calcium zirconate (Pnma, #62), Cl-on-O substitution
functional: ML-HSE
remark: further charges may be stable
trap level E_t − E_v (+/0): 5.54 eV

Pt2Al4InGe3 (P-4m2)
functional: ML-r²SCAN
bare plasma frequency ω_pl: 4.63 eV